Estimates, from a fitted model

ML-estimated volume per atom [Å³/atom]:
Al2Lu2Na2O10Te 11.25
Fe2NiH4O2F8 10.65
ZnH3C2O2 9.86
Li8Cu4SiPO13 10.08
Hf2Ag2Sb2S11 (Pnma, no. 62) 22.4
Ba10Ta6Zn3PbO30 13.87
LiSc2Al5CoO12 9.98
Co1.98Mg0.02SiO4 10.52